These calculated values have been blurred a little, so none is exact

silicon, Au on Si's site next to Ga on Si's site by approximate HSE06 (remark: at or just beyond a band edge in HSE06) => +2/+1 level below the conduction band minimum 1.68 eV
bixbyite Y2O3, 1NN complex of N occupying one O site with Ge occupying one Y site by approximate HSE06 => binding energy (positive if they attract) (Ge_Y(-1) + N_O(-1) → Ge_Y–N_O(-2)) 0.55 eV
monoclinic HfO2, Ti_Hf substitution by approximate HSE06 => (+1/0) level measured from the valence band maximum 0.33 eV
β-Ga2O3, magnesium on the gallium site beside substitutional indium on the gallium sublattice by approximate HSE06 => energy released by the reaction In_Ga(0) + Mg_Ga(-1) → In_Ga–Mg_Ga(-1) 0.15 eV
α-quartz SiO2 [P3221], empty O lattice site with a single Ge atom replacing Si as its nearest neighbour by approximate HSE06 (remark: Ge_Si–v_O(+2) may not be converged) => E(+2/0) − E_VBM 2.14 eV
α-Al2O3, Si_Al substitution beside gallium replacing an aluminum atom by approximate HSE06 (remark: some electrons of Ga_Al–Si_Al(-3) may be the host's own) => ε(-1/-3) referenced to the valence band edge 7.2 eV
bulk hexagonal BN, C at a site normally held by B immediately neighbouring the Si-on-B substitution by approximate HSE06 => binding energy (positive if they attract) (C_B(0) + Si_B(-1) → C_B–Si_B(-1)) 0.3 eV
bixbyite In2O3, Ga substituting for In directly beside an extra O atom between lattice sites by approximate HSE06 (remark: Ga_In–O_i(-2) is lower with its parts further apart; at or just beyond a band edge in HSE06) => (0/-2) level measured from the valence band maximum 2.9 eV